{"compound": "Al", "space_group": "P6_3/mmc", "system": "dilute Ba dopant", "method": "ML-r2SCAN", "solution energy relative to the elemental solute [eV]": 2.82}
{"compound": "NbCrN/AlN(000-1) interface", "method": "ML-r²SCAN with HSE06 band edges", "remark": "this method failed a lab check", "electron barrier height [eV]": 2.45}
{"compound": "Au10Zr7", "space_group": "Cmce", "method": "ML-r2SCAN", "elastic shear modulus [GPa]": 49}
{"compound": "amorphous C38H35Al27 at 2.333 g/cm³", "method": "ML-r²SCAN+rVV10", "remark": "a learned potential made the glass", "formation energy per atom (E_form) [eV/atom]": 0.04}